Estimates for ideal, clean interfaces

estimated r2SCAN+rVV10 run on Mo-terminated A15-structured trimolybdenum silicide (110) covered by rhenium (0001) (remark: this method has passed no lab check, and failed one on pairs that react) finished: work of separation W_sep = 5.07 J/m2
estimated r2SCAN+rVV10 run on F-43m VFeSb (100)/Fm-3m calcium sulfide (100) finished: work of separation W_sep = 1.34 J/m2
estimated r2SCAN+rVV10 run on P63/mmc NiSb(10-11) on I4/mcm Cr5B3(112) finished: work of separation W_sep = 3.71 J/m2
estimated r2SCAN+rVV10 run on P63/mmc cobalt (10-10)/P63mc Ru7B3 (10-10) finished: work of separation W_sep = 4.65 J/m2
estimated r2SCAN+rVV10 run on I4/mmm Gd2BiO2 (001)/Pnma Ir2Si (100) finished: work of separation W_sep = 3.54 J/m2
estimated r2SCAN+rVV10 run on Pm-3m ThTe(100) on Cmcm YGe(001) finished: work of separation W_sep = 2.26 J/m2
estimated r2SCAN+rVV10 run on Fm-3m nickel (111)/Pm-3m TiIr3 (110) finished: work of separation W_sep = 4.4 J/m2
estimated r2SCAN+rVV10 run on Fd-3m bismuth ruthenate (110)/C2/m Hf2Te (100) finished: work of separation W_sep = 3.51 J/m2
estimated r2SCAN+rVV10 run on Fm-3m calcium (111)/I4/m Nb4N5 (001) finished: work of separation W_sep = 1.89 J/m2
estimated r2SCAN+rVV10 run on Pm-3m CoGa (110)/Pm-3m potassium zinc fluoride (100) (remark: this method failed a lab check: work of separation) finished: work of separation W_sep = 0.87 J/m2
estimated r2SCAN+rVV10 run on Nb(110) on CoSi2(110) (fluorite structure) (remark: this method has passed no lab check, and failed one on pairs that react) finished: work of separation W_sep = 4.21 J/m2
estimated r2SCAN+rVV10 run on Fm-3m DyH2(111) on Pnma CuSbS2(001) (remark: this method failed a lab check: work of separation) finished: work of separation W_sep = 1.75 J/m2
estimated r2SCAN+rVV10 run on Pm-3m thallium bromide (100)/F-43m zinc sulfide (110) finished: work of separation W_sep = 0.4 J/m2
estimated r2SCAN+rVV10 run on C2/m NbSb2(001) on Pm-3n V3Sn(100) finished: work of separation W_sep = 3.33 J/m2
estimated r2SCAN+rVV10 run on P63/mmc Nb4AlC3(0001) on Fd-3m YPt2(110) finished: work of separation W_sep = 4.16 J/m2
estimated r2SCAN+rVV10 run on P63/mmc PtSn(10-11) on I4/mmm La2O2Te(103) (remark: this method failed a lab check: work of separation) finished: work of separation W_sep = 1.25 J/m2
estimated r2SCAN+rVV10 run on P21/c Pt5Se4 (001)/Fm-3m rhodium (111) finished: work of separation W_sep = 2.29 J/m2
estimated r2SCAN+rVV10 run on R-3c AlF3(01-12) on R-3m KNdTe2(10-14) finished: work of separation W_sep = 0.69 J/m2
estimated r2SCAN+rVV10 run on rhombohedral trifluoride-structured aluminum fluoride (11−20) covered by lanthanum (111) (remark: this method failed a lab check: a work of adhesion's change between two substrates) finished: work of separation W_sep = 0.77 J/m2
estimated r2SCAN+rVV10 run on P63/mmc indium monoselenide (0001)/P-3m1 tin disulfide (0001) finished: work of separation W_sep = 0.19 J/m2
estimated r2SCAN+rVV10 run on I-42d AgAlS2(101) on Pm-3m ScF3(100) finished: work of separation W_sep = 1.06 J/m2
estimated r2SCAN+rVV10 run on I4/mcm Zr2Ni (110)/Im-3m radium (110) finished: work of separation W_sep = 1.39 J/m2
estimated r2SCAN+rVV10 run on Pm-3m SmRh (100)/P-43m copper niobium sulfide (100) (remark: this method failed a lab check: work of separation) finished: work of separation W_sep = 2.23 J/m2
estimated r2SCAN+rVV10 run on N-terminated antiperovskite-structured Ti3AlN (001) covered by copper (001) (remark: this method has passed no lab check, and failed one on pairs that react) finished: work of separation W_sep = 2.62 J/m2